Within ML-r2SCAN+rVV10, Ba2SiTe2S2 (P21/m) is found to have a predicted least direct gap slope with log volume of 2.2 eV.